Crystal  Symmetry  Case  Theory  Remark  Result
vanadium cobalt phosphide V6CoP  Pm-3  -  ML-HSE06  -  estimated band gap 0.00 eV
barium platinum plutonium oxide Ba2PtPuO6  C2/m  -  ML-r²SCAN  -  mean electron mass 5.7 electron masses
amorphous SiO2/HfO2 with an oxide layer of 75% Al and 25% In  -  -  ML-r²SCAN  a learned potential made the glass; this method failed a lab check; the HfO2 is largely crystalline  threshold shift 0.093 V
amorphous Si73Te27 oxide  -  -  ML-r2SCAN+rVV10  a learned potential made the glass  Young's modulus 56 GPa
barium lanthanum oxide Ba2La2O5  Pnma  -  ML-HSE06  -  electronic permittivity 3.62
Li2ZnGeS4  I-4  Li on Zn's site  ML-HSE06  further charges may be stable  transition level above valence band (0/-1) 0.59 eV
CuZn(110)/rock salt-type SrO(110) stack  -  -  ML-r2SCAN+rVV10 with HSE06 band edges  -  electron barrier 1.69 eV
amorphous Ge39Si25Se36  -  -  ML-r2SCAN+rVV10  a learned potential made the glass  formation energy -0.06 eV/atom
FeO9ReSr3V  P4mm  (1 1 0) facet  ML-r²SCAN  -  work function 3.91 eV
rubidium palladium fluoride RbPdF3  Pmma  -  ML-r²SCAN  -  bulk modulus 34.6 GPa
glassy 33.3La2O3·29.1Y2O3·29.1SiO2·8.5Ta2O5  -  -  ML-HSE06  a learned potential made the glass  estimated gap with tail states 5.21 eV
scandium tungstate (Sc2W3O12)  Pbcn  substitutional iron impurity at the scandium site  ML-HSE06  further charges may be stable  transition level above valence band (+1/0) 0.56 eV
WNi4 on ZnS(110)  -  -  ML-r²SCAN  -  interface energy 1.42 J/m²
LiBa4W2N7  P2/c  -  ML-HSE06  -  electronic permittivity 4.91
AlRe3N6  P63/mcm  -  ML-r²SCAN  -  bulk modulus 245 GPa
Mg3Sc7Ga6Cu3Ge  Cc  -  ML-r²SCAN  -  plasma frequency 1.88 eV
Ba2RuO5  I4mm  -  ML-r2SCAN+rVV10  -  shear modulus 24.1 GPa
Ra2STe  R-3m  -  ML-r2SCAN+rVV10  -  energy of formation -2.14 eV per atom
a-SiO2/(Yb,Ga)O_x/a-HfO2 (Yb:Ga = 75:25 in the interlayer)  -  -  ML-r²SCAN  a learned potential made the glass; this method failed a lab check; the HfO2 is largely crystalline  threshold shift -0.182 V
BaTi2Se5  P-1  -  ML-r2SCAN+rVV10  without LO-TO splitting  top optical phonon 340 cm⁻¹
SrHf4Se8  P-3m1  (01-11) surface  ML-r²SCAN  -  surface energy 0.40 J/m²
TiSnO2F4  P-1  Sn and O on each other's sites, charge: 0  ML-r²SCAN  -  energy to exchange two nearby atoms 7.10 eV
strontium hafnium sulfide Sr4Hf3S10  I4/mmm  (0 0 1) facet, from the bulk band edges  ML-HSE06  -  ionization potential 5.06 eV
SrGa4(101) (I4/mmm) on top of Nb2Se3(10-1) (P2_1/m)  -  -  ML-r2SCAN+rVV10  this method failed a lab check  work of separation 1.04 J/m²